formula & space group & system & theory & remark & result \\
\hline
V2MoPd & P4/mmm & - & ML-DFT (r2SCAN) & probably metallic, and in good metals electrons carry most of the heat & theoretical minimum κL 1.1 W m-1 K-1 \\
dithallium triselenide & R-3c & - & ML-DFT (r2SCAN) & - & modulus of hydrostatic compression 47 GPa \\
strontium magnesium diphosphate & P-1 & strontium vacancy (VSr), in the growth that favours it most & ML-r2SCAN with HSE06 band edges & further charges may be stable & defect formation energy ΔHD,q (q = -1, EF = EV) 4.8 eV \\
CdAs2F8 & C2/m & - & ML-r2SCAN+SOC & - & spin-splitting parameter α of the valence band 0.000 eV Å \\
PVO5 & Pnma & (1 0 1) face & ML-DFT (r2SCAN) & - & directionally averaged tensile surface stress 0.2 N/m \\
BaY4CuAs3S5 & Cmcm & at 300 K & ML-r2SCAN+rVV10 & - & tunnelling contribution as a percentage of thermal conductivity 8 \\
CdAl2S4 & Cmcm & (110) surface & ML-r2SCAN+rVV10 & - & directionally averaged tensile surface stress 0.1 N/m \\
Y3MgAl2 & Aem2 & - & ML-DFT (r2SCAN) & - & intensity reflection coefficient at 450 nm 51 % \\
Sr2MgCo4Sn3 & P-4m2 & - & ML-DFT (r2SCAN) & - & luminous transmittance T_lum for a 10 nm thin film 32 % \\
NH4B11S16(SH)2 & P-42m & - & ML-r2SCAN+SOC & - & energy separation of the spin-split valence bands 0.0 meV \\
Mg3Zn9In9Ga4Cu3 & Cm & - & ML-DFT (r2SCAN) & - & localized surface plasmon resonance quality factor −ε1/ε2 at 633 nm 1.1 \\
La3Rh4Si4 & I-43m & - & ML-DFT (r2SCAN) & - & K/μ 2.4 \\
Ge2SeS & P2_1/m & - & ML-DFT (r2SCAN) & - & second-order elastic constant C11 65 GPa \\
AlSi6 & Amm2 & - & ML-DFT (r2SCAN) & - & ε2^inter(5 eV) 15 \\
Rb2CeF6 & P-62m & at 300 K & ML-DFT (r2SCAN) & - & ρc_v 2.2 MJ/(m³ K) \\
Bi4Te3S3 & Pmmm & - & ML-r2SCAN and r2SCAN+rVV10 & - & highest polar LO phonon frequency 255 1/cm \\
Mn2FeTeO6 & P1 & - & ML-DFT (r2SCAN) & - & Weiss constant θ -272 K \\
NbAl7Zn2Pd2 & C2/m & - & ML-DFT (r2SCAN) & - & minimum unscreened plasma energy over polarizations 3.1 eV \\
AgInHfS4 & Imma & at 300 K & ML-DFT (r2SCAN) & - & κL 1.6 W m-1 K-1 \\
BaSrZnO3 & Cmcm & - & ML-DFT (r2SCAN) & - & r2SCAN Eg w/o SOC 3.0 eV \\
MnGa (001) [P4/mmm] grown on Hf3AlN (001) [Cmcm] & - & - & ML-r2SCAN+rVV10 & - & interfacial contact potential 0.2 eV \\
Cs2MoO(O2)F4 & P1 & - & ML-hybrid DFT (HSE06) & - & estimated minimum direct energy gap 4.2 eV \\
Y2CrPuO8 & P2_1/m & - & ML-DFT (r2SCAN) & - & D_calc 6.6 g/cm3 \\
Ca3ZrGe2O9 & P2_1/c & zirconium antisite on the germanium site (ZrGe), in the growth that favours it most & ML-r2SCAN with HSE06 band edges & further charges may be stable & defect formation energy ΔHD,q (q = 0, EF = EV) 1.3 eV \\